Surrogate-model predictions

With surrogate HSE06, we obtain for the Li_Mg-N_O complex in rock-salt MgO a stabilization energy of the pair in Li_Mg(-1) + N_O(+1) → Li_Mg–N_O(0) of 0.87 eV.